## Si-Al-Sc-O-N glass (cation ratio Si:Al:Sc = 64:27:9, N/(N+O) = 0.09)
ML-r2SCAN results
remark: a learned potential made the glass
predicted band gap E_g including band-tail states: 3.72 eV

## amorphous Si62Sr38 oxynitride with 12% N
ML-HSE06 results
remark: a learned potential made the glass
predicted band gap E_g including band-tail states: 4.56 eV

## amorphous Sr52Sb48 oxide
ML-HSE06 results
remark: a learned potential made the glass
predicted band gap E_g including band-tail states: 4.04 eV

## Ge–Si–As–Se glass (15 at.% Ge, 14 at.% Si, 6 at.% As and 65 at.% Se)
ML-r²SCAN+D3 results
remark: a learned potential made the glass
predicted bandgap without tail states: 1.89 eV

## YSiLaTiOx glass (Y:Si:La:Ti = 39:31:20:10)
ML-HSE06 results
remark: a learned potential made the glass
predicted band gap E_g including band-tail states: 4.91 eV

## La-Si-O-N glass (cation ratio La:Si = 53:47, N/(N+O) = 0.34)
ML-HSE06 results
remark: a learned potential made the glass
predicted band gap E_g including band-tail states: 4.04 eV

## amorphous As27Te40Se33
ML-r²SCAN+D3 results
remark: a learned potential made the glass
predicted bandgap without tail states: 1.18 eV

## amorphous Sr39Si35Sc26 oxide
ML-HSE06 results
remark: a learned potential made the glass
predicted band gap E_g including band-tail states: 5.33 eV

## amorphous Al65Te17Sc18 oxide
ML-HSE06 results
remark: a learned potential made the glass
predicted band gap E_g including band-tail states: 4.53 eV

## amorphous Ge66Y27Sc7 oxynitride with 24% N
ML-HSE06 results
remark: a learned potential made the glass
predicted band gap E_g including band-tail states: 3.91 eV

## Ge–Si–Te glass (12 at.% Ge, 19 at.% Si and 69 at.% Te)
ML-r²SCAN+D3 results
remark: a learned potential made the glass
predicted bandgap without tail states: 1.11 eV

## Nb–Ge–Si–Se glass (22 at.% Nb, 21 at.% Ge, 15 at.% Si and 42 at.% Se)
ML-HSE06 results
remark: a learned potential made the glass
predicted bandgap without tail states: 2.05 eV

## amorphous Se62Sr25Al13 oxide
ML-r2SCAN results
remark: a learned potential made the glass
predicted band gap E_g including band-tail states: 3.31 eV

## amorphous Al40Sr35La17As8 oxide
ML-r2SCAN results
remark: a learned potential made the glass
predicted band gap E_g including band-tail states: 3.79 eV

## Si-Ta-Y-O-N glass (cation ratio Si:Ta:Y = 72:14:14, N/(N+O) = 0.3)
ML-HSE06 results
remark: a learned potential made the glass
predicted band gap E_g including band-tail states: 3.80 eV

## MgAlSiOx glass (Mg:Al:Si = 55:28:17)
ML-r2SCAN results
remark: a learned potential made the glass
predicted band gap E_g including band-tail states: 3.86 eV